{"compound": "Mg4ZrN4", "space_group": "P21/c", "method": "ML-r2SCAN", "formation energy per atom [eV per atom]": -1.08}
{"compound": "MgPNO2", "space_group": "P41", "method": "ML-r2SCAN+rVV10", "formation energy per atom [eV per atom]": -2.13}
{"compound": "titanium", "space_group": "Im-3m", "system": "tantalum dissolved at low concentration", "method": "ML-r2SCAN", "solution energy relative to the elemental solute [eV]": 0.30}
{"compound": "KSb3S6", "space_group": "C2/c", "method": "ML-r2SCAN+rVV10", "remark": "without LO-TO splitting", "maximum zone-center phonon frequency (no LO-TO splitting) [1/cm]": 383}
{"compound": "MgBe10C4N2", "space_group": "P-4m2", "system": "neutral vacancy on the nitrogen sublattice, N-rich", "method": "ML-r2SCAN", "formation energy [eV]": 5.65}
{"compound": "NbRu(110) (P4/mmm)/Si3Ge(110) (P-4m2) [diamond structure (100)]", "method": "ML-r2SCAN+rVV10 with HSE06 band edges", "remark": "this method failed a lab check", "electron Schottky barrier [eV]": 0.41}
{"compound": "Ni2HgIn intermetallic", "space_group": "Fm-3m", "method": "ML-PBEsol", "shear modulus [GPa]": 30.4}
{"compound": "melt-quenched amorphous aluminum silicon yttrium oxide (Al0.5Si0.45Y0.05O1.725)", "method": "ML-r2SCAN", "remark": "a learned potential made the glass", "static relative permittivity ε_r": 6.39}